According to ML-r2SCAN, a neutral O vacancy (V_O) in Y7Sc24NbO48 (space group R-3, no. 148) (O-rich regime) has a defect formation energy of 6.47 eV.
According to ML-PBEsol, Ba3BiN (space group P63/mmc, no. 194) has a shear modulus of 15.7 GPa.
According to ML-r2SCAN, DyLuO4 (space group C2/c, no. 15) (remark: without LO-TO splitting) has a top optical phonon of 826 cm⁻¹.
According to ML-r2SCAN+rVV10, Cd2SnBiSe2I3 (space group P2/c, no. 13) has an estimated band gap of 1.27 eV.
At the ML-r2SCAN+rVV10 level, amorphous Zr–Nb–O (18.4 at.% Zr, 12.8 at.% Nb and 68.8 at.% O) (remark: a learned potential made the glass) shows a formation energy of -3.30 eV/atom.
At the ML-r2SCAN on a learned potential's paths level, Li vacancy diffusion in Li2C3 (space group C2/m, no. 12) (ion charge: 2, path: the easiest) shows a migration barrier of 0.50 eV.
According to an ML model of a dielectric-dependent hybrid+SOC, an YAl0.5Sc0.5O3/Na0.5Ag0.5SbO3 heterostructure grown on SrHfO3(001) (remark: this method failed a lab check) has an electron barrier from the first layer into the second of -4.04 eV.
At the ML-HSE06+SOC level, a Cd0.1875Mg0.8125S0.6875Te0.3125/Hg0.4375Mg0.5625Se heterostructure grown on Cd0.375Mg0.625Se(001) (remark: this method failed a lab check) shows an electron barrier from the first layer into the second of -1.10 eV.
According to ML-r2SCAN+rVV10 with HSE06 band edges, P63/mmc Os(10-10) on C2/c Lu2SiO5(11-1) (remark: this method failed a lab check) has an electron barrier of 2.78 eV.
According to ML-r2SCAN+rVV10, PrSF(001) on a tetragonal PbTiO3(100) substrate (remark: this method failed a lab check) has a work of separation of 0.92 J/m².
At the ML-HSE06+SOC level, an In0.8125Al0.1875As0.5P0.5/In0.125Ga0.875As heterostructure grown on GaAs(001) (remark: this method failed a lab check) shows an electron barrier from the first layer into the second of -0.05 eV.
According to ML-r2SCAN, the (102) face of ZrRuP2 (space group Pnma, no. 62) has a work function of 4.40 eV.